Q: What does ML-r²SCAN give for Y3ScZr2N6 [C2/m, #12]?
A: The ε_1 at 633 nm is 0.

Q: What does ML-r²SCAN give for SrRh4Al6 [P-6m2, #187]?
A: The ε_1 at 633 nm is -9.